Formula	Space group	System	Theory	Remark	Result
W (wolfram)	-	dilute limit of Hf doping	ML-r²SCAN	-	solution energy E_sol (elemental solute reference) -0.17 eV
ZnBaH2Cl2O2	P-3m1, trigonal	-	ML-r²SCAN+D4	-	static dielectric constant 8.5
Ni6AlSb	P4/mmm	-	ML-r²SCAN	without LO-TO splitting	top zone-centre optical mode 338 cm-1
Sr3Cu2Sn4	C2/m	-	ML-r²SCAN	-	plasma frequency 3.06 eV
Ag2CdSiTeSe3	Cm	Ce on Cd's site	ML-HSE06	further charges may be stable	charge-state transition level (0/+1) referenced to the VBM 1.13 eV
MgRb3CsBr6	R-3c, rhombohedral	-	ML-HSE06	-	estimated energy gap 5.21 eV
AuAg5	P4/mmm, tetragonal	silver vacancy migration, path: the easiest	ML-r²SCAN on a learned potential's paths	-	activation energy for migration 0.48 eV
CoPbSiO4	Cc, monoclinic	-	ML-r²SCAN+U	-	effective mass of holes 8.7 m₀